ZrRhPdIn (P21/m) was studied in ML-r²SCAN, where its K_0 equals 159 GPa.
RbV3Se3 (P21/m) was studied in ML-r²SCAN+D4, where its predicted bandgap equals 0.00 eV.
Within ML-r²SCAN+rVV10 with HSE06 band edges, the SiO2 (100) (I-42d)/BF3 (01-12) (R-3c) interface is found to have a VBO (film relative to the substrate) of 1.45 eV.
Within ML-r²SCAN+U, Rh5Tl2O10 (Cmcm) is found to have a modulus of elasticity in shear of 25.4 GPa.
Within ML-r²SCAN+rVV10 with HSE06 band edges, the YSb (100) (Fm-3m)/AlGa3N4 (010) (Cm) [wurtzite (11-20)] interface (remark: this method failed a lab check) is found to have a Schottky barrier to the conduction band of 1.32 eV.
Within ML-r²SCAN, the Ag4GeO4(111) surface (P4_2/n) is found to have an ionization energy of 5.94 eV.
Sc3SiTe2 (Immm) was studied in ML-r²SCAN, where its K_0 equals 69 GPa.
Within ML-r²SCAN, AlLi3N2 (P2_1/c) is found to have a K_0 of 103 GPa.
Cr4Ge (P1) was studied in ML-r²SCAN, where its formation energy from the elements equals 0.06 eV per atom.
Rb2Cu2TeS (Pmmn) was studied in ML-r²SCAN, where its effective mass of holes equals 0.81 m₀.
the InPd3As3(100) surface (Cmc2_1) was studied in ML-r²SCAN+rVV10, where its WF equals 4.81 eV.
Within ML-HSE, fluorine replacing oxygen (F_O) in Li4GeO4 (Cmcm) (remark: further charges may be stable) is found to have a (0/1−) level relative to the valence band maximum of 4.53 eV.
hafnium titanium zirconium oxide glass (Ti/(Hf+Ti+Zr) = 0.42, Zr/(Hf+Ti+Zr) = 0.12) was studied in ML-r²SCAN with HSE06's shift (remark: a learned potential made the glass; this method failed a lab check), where its predicted E_g (Tauc) equals 4.24 eV.
In4PdMg (Cmcm) was studied in ML-r²SCAN, where its formation energy from the elements equals -0.27 eV per atom.
Rb2Mg3Ge2PbSe4S6 (P2/m) was studied in ML-r²SCAN+rVV10, where its effective mass of holes equals 1.48 m₀.
Ag2Mg3Sc3 (P-62m) was studied in ML-r²SCAN, where its free-carrier plasma frequency equals 3.55 eV.
Within ML-r²SCAN, GaZn4Zr5 (P4/mmm) is found to have a formation energy from the elements of -0.35 eV per atom.
N28H46Ni (P-1) was studied in ML-HSE, where its predicted bandgap equals 3.52 eV.
As and Te on each other's sites in GdAsTe (Pnma) (charge: 0) was studied in ML-r²SCAN+rVV10, where its energy cost of swapping two nearby atoms equals 1.19 eV.
Within ML-HSE06 + SOC, the In0.625Al0.0625Ga0.3125As/Al0.625In0.375As interface on In0.375Al0.625As(001) (remark: this method failed a lab check) is found to have a CBO (second layer relative to the first layer) of 0.73 eV.
the CdF2 (111) (Fm-3m)/NaHoS2 (0001) (R-3m) interface was studied in ML-r²SCAN+rVV10 with HSE06 band edges (remark: 4f levels left out), where its VBO (film relative to the substrate) equals -4.51 eV.
Ag8BiBPd6Se7 (P4/nmm) was studied in ML-r²SCAN, where its K_0 equals 86 GPa.
the a-ZrO2–crystalline Ti3Nb interface, with 4.5 interfacial O atoms per nm² was studied in ML-r²SCAN (remark: a learned potential made the glass), where its unrelaxed work of separation equals 4.14 J/m^2.
amorphous As55Sb6Te39 was studied in ML-r²SCAN+rVV10 (remark: a learned potential made the glass), where its formation energy E_f equals 0.12 eV per atom.
Within ML-r²SCAN, Y6GeAs2S3 (C2/m) is found to have a free-carrier plasma frequency of 4.17 eV.
Within ML-r²SCAN with HSE06 band edges, β-Ga2O3 (100) contacted by Ta2Co (remark: this method failed a lab check) is found to have a Schottky barrier to the conduction band of 0.16 eV.
Zn2Th (Fd-3m) was studied in ML-PBEsol + SOC, where its resistivity ρ at 300 K equals 45.5 uOhm cm.
Within ML-r²SCAN with HSE06 band edges, a vacant niobium site (Va_Nb) in SnRhNb (F-43m) (growth conditions most conducive to defect formation) (remark: further charges may be stable) is found to have a formation energy with the Fermi level at midgap of 2.65 eV.
Within ML-r²SCAN+rVV10 with HSE06 band edges, the BaCu2S2 (100) (Pnma)/CaO2 (001) (I4/mmm) interface is found to have a VBO (film relative to the substrate) of 2.46 eV.
GaN (10-10) contacted by HfW2 was studied in ML-r²SCAN, where its energy per unit interface area equals 0.63 J/m^2.
A neutral Si vacancy in CuSiO (C222) (Si-rich) was studied in ML-r²SCAN, where its energy of formation equals 2.39 eV.
Within an ML model of the study of adsorption in HSE06 (starting from r²SCAN's structures), the Fe3Si(101) surface (I4/mmm) is found to have an E_ads(H) from HSE06 of -0.80 eV.